Estimates, from a fitted model

For each compound: ML-estimated high-frequency relative permittivity; ML-estimated Debye temperature θ_D [K]
Fe0.8015Mn0.1414O is 6.0, 455
Al2PtS4 is 6.4, 298
CsDyTe2 is 6.0, 163
AlNO4 is 2.25, 402
TeBiPSe2 is 15.8, 169
Ge0.3Si2.7N4 is 4.10, 923
LaMnPSe is 9.3, 246
Nd(AlS2)3 is 5.8, 344
monoclinic CaSiIrO5 (C2/c) is 5.9, 429
RbVSi3O9 is 2.80, 501
K2Hf6O13 is 3.76, 419
NI3 is 7.1, 102
Mg4Sb6Sn2O23 is 3.66, 577
Cu0.3104Ag0.0096Bi2Se3 is 17.3, 160
RbFe(WO4)2 is 3.50, 256
TlInO2 is 5.8, 245
monoclinic Co4S5Br2 (P2_1/c) is 8.5, 284
CsK11Bi3BSe12 is 4.38, 147